Crystal & Method & Remark & Young's modulus [GPa] \\
\hline
a-Si$_{25.4}$W$_6$O$_{68.7}$ & ML-r²SCAN+rVV10 & a learned potential made the glass & 55 \\